crystal  space group  system  functional  remark  result
interface of AlAs0.125Sb0.875 with InAs0.875Sb0.125, strained to GaSb (001)  -  -  ML-HSE06 + spin-orbit coupling  this method failed a lab check  hole barrier from the first layer into the second -0.01 eV
AgCu3S2  I-42d, tetragonal  -  ML-hybrid DFT (HSE06)  -  estimated band gap 1.40 eV
melt-quenched amorphous In38Ge25As17P20 (at.%)  -  -  ML-r2SCAN+rVV10  a learned potential made the glass  density 5.75 g/cm³
Hf2FeNiBi2  I-42d  temperature: 300  ML-r2SCAN+rVV10  -  mean lattice thermal conductivity with one isotope of each element at 300 K by the Boltzmann equation in r2SCAN 11.8 W/(m K)
Al0.3125Ga0.6875As0.6875Sb0.3125/CdS0.75Te0.25 on InP(001)  -  -  ML-HSE06 + spin-orbit coupling  this method failed a lab check  electron barrier from the first layer into the second -0.61 eV
ScAl14N15  Cmc21  -  ML-r2SCAN+rVV10  -  mean electron mass 0.50 m_e
Y2Mg7ScNi14  R3, rhombohedral  -  ML-DFT (r2SCAN)  -  energy of formation -0.23 eV/atom
Y2Co3Zn14  R-3m  -  ML-DFT (r2SCAN)  -  estimated band gap 0.00 eV
interface of AgTa0.25Nb0.75O3 with KNbO3, strained to CaTiO3 (001)  -  -  an ML model of a dielectric-dependent hybrid + spin-orbit coupling  this method failed a lab check  electron barrier from the first layer into the second -0.16 eV
Pd2Ag5Au5  C2/m, monoclinic  -  ML-DFT (r2SCAN)  -  shear modulus 34.5 GPa
Ca2MgP2O8  P4/nmm, tetragonal  V_O migration, ion charge: -2, path: the easiest  ML-r2SCAN on a learned potential's paths  -  migration barrier 0.38 eV
melt-quenched amorphous H50Ca50 (ρ = 2.167 g/cm³)  -  -  ML-r2SCAN+rVV10  a learned potential made the glass  Young's modulus 46.9 GPa
CaMgRh  Imma  -  ML-DFT (r2SCAN)  -  estimated band gap 0.00 eV
TiAl (101) in contact with rock salt-type TiN (001)  -  -  ML-r2SCAN+rVV10  this method failed a lab check  work of separation 2.20 J/m²
RbBiO2  Pbcm, orthorhombic  -  ML-DFT (r2SCAN)  -  mean electron mass 0.87 m_e
weberite-type Y3TaO7  C2221, orthorhombic  W substituting for Ta  ML-hybrid DFT (HSE06)  further charges may be stable  transition level above valence band (+1/0) 3.22 eV
LaPd2Ga3  P6/mmm  (11-21) surface  ML-DFT-PBEsol  -  work function 3.95 eV
R-3m RbNdO2(0001) on P2/c LuTaO4(010)  -  -  ML-r2SCAN+rVV10 with HSE06 band edges  4f levels left out  valence offset (film less substrate) 4.58 eV
GaTe  C2/m  Dy on Te's site, in the growth that favours it most  ML-r2SCAN+rVV10 with HSE06 band edges  further charges may be stable  formation energy with Fermi level in mid gap 2.75 eV
LiSnS2  P3m1, trigonal  (01-11) surface plane  ML-DFT (r2SCAN)  -  surface energy 0.26 J/m2
ZnS0.1875Se0.8125/Ge on GaAs(001)  -  -  ML-HSE06 + spin-orbit coupling  this method failed a lab check  hole barrier from the first layer into the second -1.55 eV
Y10ThIn2Ge6Pt2  I4/mcm, tetragonal  -  ML-DFT (r2SCAN)  -  energy of formation -0.99 eV/atom
RaEuHfZrO6  F-43m, cubic  (110) surface plane  ML-DFT (r2SCAN)  -  ionization energy 2.29 eV
melt-quenched amorphous Nb69B4Se27 (at.%)  -  -  ML-r2SCAN+rVV10  a learned potential made the glass  density 7.42 g/cm³
Li3LaBi2  P-3m1, trigonal  -  ML-r2SCAN and r2SCAN+rVV10  -  static permittivity 26.9
RhSiO2  P2/c, monoclinic  -  ML-hybrid DFT (HSE06)  -  estimated band gap 0.00 eV
ScGaWO6  C2/c, monoclinic  (110) surface plane  ML-r2SCAN+U  -  surface energy 1.03 J/m2
BaTiO3/NaSbO3 on Sr0.5Ca0.5HfO3(001)  -  -  an ML model of a dielectric-dependent hybrid + spin-orbit coupling  this method failed a lab check  electron barrier from the first layer into the second -1.17 eV
CsNiCl3-type cesium cadmium bromide  -  Li substituting for Cd  ML-hybrid DFT (HSE06)  further charges may be stable  transition level above valence band (0/-1) 0.67 eV
Al2In2Sb2AsP  P-4m2, tetragonal  -  ML-r2SCAN and r2SCAN+rVV10  -  static permittivity 13.0
ZrCr2 on top of Ga2AsSb (110)  -  -  ML-DFT (r2SCAN)  -  interface energy 0.05 J/m²
ZnInGaSeS3  P1  at 300 K  ML-r2SCAN+rVV10  -  isotopically pure lattice thermal conductivity 8.6 W/(m K)